Estimated by a model fitted to DFT

## Ir (001) in contact with K-terminated KMgF3 (001)
surrogate r²SCAN+rVV10 results
remark: this method failed a lab check: a work of adhesion's change between two substrates
separation work: 0.4 J/m2

## P-6m2 TaN(10-10) on Pnma SrNbO3(010)
surrogate r²SCAN+rVV10 results
ideal work of separation (W_sep): 2.4 J/m2